{"compound": "InAlP (In content 93.75%)–GaP heterointerface (substrate: GaP(001))", "method": "ML-HSE06+SOC", "remark": "this method failed a lab check", "conduction band offset of the second layer with respect to the first layer [eV]": 0.4}
{"compound": "Mg5Ru3", "space_group": "Cmmm, orthorhombic", "system": "(221) surface", "method": "ML-RPBE", "hydrogen adsorption energy calculated with the RPBE functional [eV]": -0.7}
{"compound": "P-3m1 SrMg2Bi2(0001) on Fm-3m RbF(100)", "method": "ML-r²SCAN+rVV10", "remark": "this method failed a lab check", "interfacial work of separation [J/m2]": 0.6}
{"compound": "VPtB4", "space_group": "Cmmm, orthorhombic", "method": "ML-DFT-PBEsol", "intrinsic resistivity at 300 K [uOhm cm]": 22}
{"compound": "Zr3CeSi2N2", "space_group": "P63mc, hexagonal", "method": "ML-DFT-r2SCAN", "bulk modulus [GPa]": 150}
{"compound": "Pd2AgCr", "space_group": "Immm, orthorhombic", "method": "ML-DFT-r2SCAN", "plasma frequency [eV]": 3.8}
{"compound": "TlYO3", "space_group": "Pnma, orthorhombic", "system": "oxygen vacancy diffusion, ion charge: -2, path: the easiest", "method": "ML-r²SCAN on a learned potential's paths", "activation barrier for hopping [eV]": 0.5}
{"compound": "Rb2FeGeO4", "space_group": "I-4", "system": "(102) surface", "method": "ML-r²SCAN+U", "E_surf [J/m2]": 0.6}